Estimates, from a fitted model

For each compound: ML-estimated coefficient of thermal conductivity [W/m·K]; ML-estimated volume per atom [Å³]
Co₃Ni₃Sb₄ is 16.9 15.32
CoAsS3 is 3.48 19.11
Cd₀.₁₄Mn₀.₈₆Te is 1.66 28.1
ErGe0.2Si1.47 is 13.4 19.03
Cd0.99Cs0.01Se is 6.3 28.2
MgSiN0.8P1.2Yb0.02O0.03 is 10.0 15.92
TlCrTe1.94O0.06 is 0.92 27.3
BOCl is 5.2 18.66
AgCo₀.₈₃Sn₁.₁₇S₄ is 0.97 20.0
KSbP₄O₁₂ is 1.94 13.92
Cs₀.₉₂Tl₀.₀₈Br is 0.52 41.9
Ca₄ErSm₃O₁₀ is 1.49 14.72
CuCdBi is 33.4 21.5
ZnAl₁.₉₈Cr₀.₀₂O₄ is 10.7 9.50
Fe₂Si₂O₇ is 7.5 11.01
KCaCl₀.₂₅I₂.₇₅ (space group Pm3̄m, no. 221) is 0.68 39.8